Mg5Al6Zn (Immm)
functional: ML-r2SCAN
unscreened plasma energy of free electrons: 8.73 eV

Mn2FeInN (P4/mmm)
functional: ML-r2SCAN
unscreened plasma energy of free electrons: 3.27 eV

Ba4Tm2ZnFe2 (I-4m2)
functional: ML-r2SCAN
unscreened plasma energy of free electrons: 1.70 eV

PtNi2Au (P4/mmm)
functional: ML-r2SCAN
unscreened plasma energy of free electrons: 6.06 eV